Mn3Ta2O8 [I4_1/a, No. 88] was studied in ML-r2SCAN+U and HSE06, where its static dielectric constant equals 49.3. KPr2NbAlPO10 [C2/m, No. 12] was studied in ML-HSE06 hybrid DFT, where its static dielectric constant equals 14.6.